Estimates, from a fitted model

ML-estimated average atomic volume [Å³]:
CdI6Rb4 | 45
AuPb2S3SbSe2 | 25
H2I4N2S4Ti6Tl | 21
Cl4CuNa2 | 23
Ba0.3LaSr0.7NiO4 | 13.4
Co8Ir6K2Lu2O25 | 11.1
Al3As6Na8Rb | 25
AgAsBaS3 | 25